Heusler ScPt2Sn(551) was studied in ML-DFT-r2SCAN, where its workfunction equals 4.25 eV.

RuAl(110) on SiO2(111) (α-cristobalite structure) was studied in ML-r²SCAN+rVV10 with HSE06 band edges, where its φBn equals 4.49 eV.

orthorhombic SrGa2B2Te7 (Cccm) (T/K = 300) was studied in ML-r²SCAN+rVV10, where its isotope-pure lattice thermal conductivity (LTC) equals 1.16 W/mK.

tetragonal Y4Tm2Ge3S15 (I-4m2) was studied in ML-DFT-HSE06 (remark: 4f levels left out), where its predicted VBM–CBM gap equals 2.76 eV.

Within ML-DFT-r2SCAN, Cu8Ti15SiO40 (P1) is found to have a K0 of 160 GPa.

Pnma PbCl2(100) on P63/mmc LaSeF(10-10) was studied in ML-r²SCAN+rVV10 (remark: this method failed a lab check), where its ideal work of separation equals 0.59 J/m2.

A N substitutional on O in monoclinic Bi2P4O13 (C2/c) (in the growth limit that most favours this defect) was studied in ML-r²SCAN with HSE06 band edges (remark: further charges may be stable), where its defect formation energy at mid-gap equals 1.10 eV.

Within ML-r²SCAN+rVV10 with HSE06 band edges, P63/mmc Ti2AlN(0001) on Ia-3 La2O3(110) (remark: this method failed a lab check) is found to have a φBn of 0.86 eV.